These calculated values have been blurred a little, so none is exact

| formula | space group | system | theory | remark | migration barrier (along [1 0 1]) [eV] |
|---|---|---|---|---|---|
| HfO2 | P21/c | W(i), q = +2, monoclinic | approximate HSE06 | The program warned of excitonic_instability at the lowest form or on the highest hop, so an electronic state may not be the lowest; At the highest saddle the closed shell isn't the lowest electronic state; If the spin changes on the way, to 2 unpaired electrons, the barrier in r2SCAN could be as low as 2.65 eV; If the spin changes on the way, to 2 unpaired electrons, the barrier in HSE06 could be as low as 2.78 eV | 3.68 |